CsSbS6 (space group Pmn21); ML-r2SCAN+rVV10; hole eff. mass 3.5 m0
tetragonal BCd2N4P (space group I-4); ML-r2SCAN, quasi-harmonic to first order; direction-averaged linear expansion coefficient αL(300 K) computed with the r2SCAN functional 5.0 ×10⁻⁶ K⁻¹
tetragonal Be4P2Ta (space group I4/mmm); ML-r²SCAN; shear elastic modulus 65 GPa
W (110)–1L-SnS interface; ML-r2SCAN+rVV10; ideal work of separation (unrelaxed) 3.77 J m⁻²
tetragonal P2Ra3 (space group I-42d); ML-r2SCAN+rVV10; bulk modulus K 29.0 GPa
amorphous Ge12As16Te35S37 (at.%); ML-r2SCAN+D3 (remark: a learned potential made the glass); formation energy E_f -0.05 eV per atom
amorphous Ge38As26Se36; ML-r²SCAN (remark: a learned potential made the glass); ε(0) 17.3
Ti4C (space group Pmn21), (010) surface; ML-r²SCAN; work function φ 3.51 eV
LaGaO3 (010)–Nb (110) interface; ML-r2SCAN+rVV10 with HSE06 band edges; Ec − EF at the interface 1.98 eV
amorphous (Sc2O3)0.409(Na2O)0.291(P2O5)0.118(WO3)0.182; ML-r2SCAN with HSE06's shift (remark: a learned potential made the glass; this method failed a lab check); estimated E_Tauc 4.78 eV
Pm-3m YMg (100) deposited on I41/amd TiO2 (112); ML-r2SCAN+rVV10 (remark: this method failed a lab check); W_sep 2.68 J m⁻²
TiGa3 on AlN(10-10); ML-r²SCAN; energy per unit interface area 2.03 J m⁻²